Surrogate-model predictions

surrogate r2SCAN+rVV10 gives an I4/mmm WSi2(101)/Cmcm YSi(111) stack a work of separation W_sep of 2.34 J/m².

surrogate r2SCAN+rVV10 predicts that a Fm-3m LuS(100)/I4/mmm SrGa4(112) stack has a work of separation W_sep of 1.21 J/m².